TaIr on InAlAs2(110)
functional: ML-r²SCAN
interface energy per unit area: 1.1 J/m^2

glassy SiSrYON (21.9 at.% Si, 20.1 at.% Sr, 1.7 at.% Y, 36 at.% O and 20.3 at.% N)
functional: an ML model of a learned potential
density: 3.8 g/cc

Ca₀.₅Ba₀.₅HfO₃–CaGe₀.₅Zr₀.₅O₃ heterointerface on a (001) BaTi₀.₇₅Ge₀.₂₅O₃ substrate
functional: an ML model of a dielectric-dependent hybrid + spin-orbit coupling
remark: this method failed a lab check
VBO (Ba₀.₅Ca₀.₅HfO₃ relative to CaZr₀.₅Ge₀.₅O₃): 0.0 eV

crystalline Ti3Mo on amorphous Al2O3 with 4.5 O/nm² between them
functional: ML-r²SCAN
remark: a learned potential made the glass; this method failed a lab check
effective workfunction Φ_eff: 3.8 eV

cubic strontium zirconate (100)/B2 thallium chloride (100) interface
functional: ML-r²SCAN+rVV10 with HSE06 band edges
VBO (SrZrO₃ relative to TlCl): -0.5 eV

gallium arsenide–Ga₀.₈₇₅In₀.₁₂₅P heterointerface on a (001) GaAs substrate
functional: ML-HSE06 + spin-orbit coupling
remark: this method failed a lab check
VBO (GaAs relative to In₀.₁₂₅Ga₀.₈₇₅P): 0.3 eV

Ca1 Ge1 Lu2 O6 in P2₁/c, #14
functional: ML-HSE06
remark: without LO-TO splitting
top zone-centre optical mode: 696 cm^-1

Cd8 S8 Te1 Zn1 in P-31m, #162
functional: ML-r²SCAN
B_0: 74 GPa

Bi1 Ir2 O7 in P2₁/c, #14
functional: ML-r²SCAN+rVV10
ΔE_f: -0.9 eV per atom

a-NbO₁.₅₂N₀.₆₅/InGaAs₂ heterojunction
functional: ML-r²SCAN with hybrid band edges
remark: a learned potential made the glass; this method failed a lab check
electron tunneling barrier: 1.0 eV

O6 Sb1 Ta2 in P4₂/mnm, #136
functional: ML-r²SCAN+U
shear modulus of elasticity: 74 GPa

Ag2In2TeSe3 in C2, Zn on In's site, in the growth that favours it most
functional: ML-r²SCAN+rVV10 with HSE06 band edges
remark: further charges may be stable
defect formation enthalpy with the Fermi energy at midgap: 0.6 eV

N2 Zn1 Zr1 in P-62m, #189
functional: ML-r²SCAN+rVV10
shear modulus of elasticity: 74 GPa

B2 Y1 in P6/mmm, #191, B hopping between interstitial positions, path: the easiest
functional: ML-r²SCAN on a learned potential's paths
migration barrier: 0.6 eV

P42/nmc HfO2(001) on I-42d CuInSe2(110)
functional: ML-r²SCAN+rVV10 with HSE06 band edges
VBO (HfO₂ relative to CuInSe₂): -3.4 eV

Ga2 Hf1 in Fm-3m, #225, V_Ga (q = 0), gallium-rich environment
functional: ML-r²SCAN
energy of formation: 0.6 eV